Surrogate-model predictions

Crystal; Symmetry; Case; Method; Remark; Transition level below conduction band (-1/-2) [eV]
monoclinic HfO2; P21/c; Si substituting for Hf and the O_Hf substitutional defect on neighbouring sites; ML-predicted HSE06; shallow levels aren't counted; 2.31